README: all listed values are machine-learned estimates of what the stated method would give and should not be cited as calculations or measurements. Some random noise has been added.

The work of separation after relaxation for CuZn (110) bonded to La2O3 (0001) (A-type sesquioxide structure) with O impurities at 1.2e15 cm⁻² in between (remark: not checked against measurements), according to estimated r²SCAN, is 0.7 J/m².
Result for Ru (0001) deposited over P at 0.15 monolayer coverage on CaF2 (111) (fluorite structure) (remark: not checked against measurements), estimated r²SCAN level, work of separation: 0.14 J/m².
As for Pb (001) bonded to TaSi2 (10-11) (C40 structure) with an amount of S equivalent to 2/3 ML in between (remark: not checked against measurements), the interfacial work of separation with estimated r²SCAN comes out at 0.17 J/m².
The estimated r2SCAN+rVV10 value of the relaxed interfacial work of separation for a film of Au (111) on KCl (001) (rock salt structure) with Cl at 0.19 monolayer coverage at the interface (remark: this method failed a lab check: a work of adhesion's change between two substrates) is 0.29 J/m².
As for an extra Ru atom between lattice sites where AuCu meets Si (100) (remark: an idealized interface), the segregation energy (minimum dopant energy over interface sites minus its energy within the semiconductor) with estimated r²SCAN comes out at -1.0 eV.
The value we adopt for the estimated HSE binding energy (positive if they attract) (between neutral defects) of the vacancy-selenium pair (VSi–SeSi) in zinc-blende Si0.5Ge0.5 (No. 216, ordered alloy structure) is 1.9 eV.
The value we adopt for the estimated r²SCAN dopant segregation energy of the NbNi3 (relaxed from COD 1522733)/Ge (111) interface with one Co atom in an interstitial position (remark: an idealized interface) is -1.7 eV.
For a system consisting of interstitial vanadium neighboring nickel on the silicon site in zincblende SiGe (F-43m, an ordered alloy), the estimated HSE binding energy (positive if they attract) (between neutral defects) is 2.4 eV.
According to estimated HSE, the pairing energy (energy cost of separating the pair) for neutral defects for the complex formed by Bi at a substitutional site and C at a substitutional site in diamond-cubic germanium equals 0.38 eV.
The estimated r²SCAN data give the minimum segregation energy (interface minus semiconductor interior, at the most favourable site) for As occupying one Si site in the interfacial region of amorphous Zr0.9Al0.1O1.95/Si (100) (remark: an idealized interface; a learned potential made the glass) as about -0.6 eV.
The interface segregation energy (lowest-energy interface site minus semiconductor bulk site) that estimated r²SCAN assigns to interstitial S at the LaGe/Si (110) interface (remark: an idealized interface) is about -3.4 eV.
This section concerns an interface between alpha-FeSi2 and Ge (100) containing a substitutional As atom (remark: an idealized interface), whose segregation energy (minimum dopant energy over interface sites minus its energy within the semiconductor) in estimated r²SCAN is -1.58 eV.
The estimated r²SCAN prediction for the interfacial segregation energy (energy at the preferred interface site, taking the semiconductor interior as zero) of a substitutional Sb atom at an interface site in the Sb/Ge (100) stack (remark: an idealized interface) is about -0.7 eV.
Applied to the F-S pair (F_i–S_i) in 2H-tungsten diselenide (#194), estimated HSE gives the binding energy (positive if they attract) (between neutral defects) as 0.4 eV.
System: an arsenic vacancy paired with bismuth incorporated on the arsenic sublattice (V_{As}–Bi_{As}) in CuAu-type In₀.₅Ga₀.₅As (ordered alloy phase); functional: estimated HSE; association energy (neutral defects, energy cost of separating the pair): 0.7 eV.
Our estimated HSE estimate of the E_bind for neutral pair from neutral constituents (energy released on pairing) for S on Si's site next to interstitial Nb in zinc-blende SiGe (F-43m, an ordered alloy) is 1.3 eV.
Estimated overall binding energy for the vacancy-centred SiBV cluster in α-Ge (remark: all defects neutral) (estimated HSE): 0.21 eV.
The estimated HSE number for the binding energy of the complex for neutral pair from neutral constituents (energy cost of separating the pair) of a nearest-neighbor Fe_i–Fe_Sr pair in tetragonal strontium titanium trioxide is 1.8 eV.
